formula, theory, remark, work of separation W_sep without relaxation [J m-2]
HfO2 covered by CuIn, ML-r2SCAN, a learned potential made the glass, 0.44
ZrO2 covered by Zn3Au, ML-r2SCAN, a learned potential made the glass, 0.93
BaSi3 on amorphous Al2O3 with 7 O/nm² between them, ML-r2SCAN, a learned potential made the glass, 2.21
largely disordered BeHf on amorphous HfO2, ML-r2SCAN, a learned potential made the glass, 4.09
SiO2 covered by MnNb, ML-r2SCAN, a learned potential made the glass, 1.95
HfO2 covered by crystalline W3AlN4, ML-r2SCAN, a learned potential made the glass, 2.11
Ca3Ga on amorphous HfSiO4, ML-r2SCAN, a learned potential made the glass, 2.69
"HfO2 covered by largely disordered Ir3Zr, with 2 interfacial O atoms per nm²", ML-r2SCAN, a learned potential made the glass, 3.67
Al2O3 covered by crystalline MoTaN2, ML-r2SCAN, a learned potential made the glass, 1.25
crystalline AuNb on amorphous HfO2, ML-r2SCAN, a learned potential made the glass, 2.74
AgHf on amorphous ZrO2, ML-r2SCAN, a learned potential made the glass, 2.68
"HfSiO4 covered by Pt3Ga, with 4.5 interfacial O atoms per nm²", ML-r2SCAN, a learned potential made the glass, 1.55
SiO2 covered by Pt3Ir, ML-r2SCAN, a learned potential made the glass, 0.41
SiO2 covered by RuFe, ML-r2SCAN, a learned potential made the glass, 0.97
HfO2 covered by SiTa, ML-r2SCAN, a learned potential made the glass, 1.78
largely disordered Sr3Ag on amorphous SiO2, ML-r2SCAN, a learned potential made the glass, 3.07
"Al2O3 covered by crystalline MoHfN2, with 7 interfacial O atoms per nm²", ML-r2SCAN, a learned potential made the glass, 3.77
"Al2O3 covered by crystalline W3Ag, with 4.5 interfacial O atoms per nm²", ML-r2SCAN, a learned potential made the glass, 2.05
CaCr on amorphous ZrO2 with 4.5 O/nm² between them, ML-r2SCAN, a learned potential made the glass, 3.41
Al2O3 covered by Re3Hf, ML-r2SCAN, a learned potential made the glass, 3.04
Al2O3 covered by crystalline AlTiC2, ML-r2SCAN, a learned potential made the glass, 3.01
SiO2 covered by Pt3Ti, ML-r2SCAN, a learned potential made the glass, 0.66
Al2O3 covered by LaRh, ML-r2SCAN, a learned potential made the glass, 2.33
ZrO2 covered by PbSc, ML-r2SCAN, a learned potential made the glass, 2.61